Estimates, from a fitted model

Table. ML-estimated lattice constant a [Å].
tetragonal Sr₂YAsS₂O₁₂ (I4₁/a, #88): 6.039
rhombohedral Nd₀.₅Ho₀.₅ (R-3m, #166): 3.647
CaFe2As1.5P0.5 (I4/mmm): 3.880
hexagonal Y₃MgGaS₇ (P6₃, #173): 9.64
tetragonal Sr₆BP₅Se₂₀ (I-4c2, #120): 10.61
Y6FeTe2 (P-62m): 8.29
BaLaAsO (P4/nmm): 4.505